ML estimates for real and hypothetical materials (not calculations)

compound & space group & system & theory & result \\
\hline
HfTaMo$_{2}$ & Fm$\bar{3}$m & - & ML-DFT-r2SCAN & plasma frequency 7.81 eV \\
FeAu$_{3}$Ti$_{2}$O$_{10}$ & P2$_{1}$ & - & ML-r2SCAN+U & mean electron mass 1.90 electron masses \\
Mg$_{4}$Al$_{6}$O$_{13}$(310) surface & I$\bar{4}$3m & - & an ML model of the study of adsorption in HSE06 (starting from r2SCAN's structures) & adsorption energy of H by HSE06 -0.10 eV \\
hexagonal MoS$_{2}$(0001) grown on trigonal InSiTe$_{3}$(0001) & - & - & ML-r2SCAN+rVV10 with HSE06 band edges & valence offset (film less substrate) -0.22 eV \\
Al2Si2O7 & Pnma & (110) surface, from the bulk band edges & ML-DFT-HSE06 & ionization potential 9.53 eV \\
Hf$_{2}$Se$_{3}$ & R$\bar{3}$ & - & ML-DFT-r2SCAN & predicted band gap 0.00 eV \\
SrIr$_{6}$As$_{2}$ & Pa$\bar{3}$ & - & ML-DFT-r2SCAN & bulk modulus 212 GPa \\
BiRuO$_{4}$ & Cmcm & - & ML-DFT-HSE06 & predicted band gap 1.52 eV \\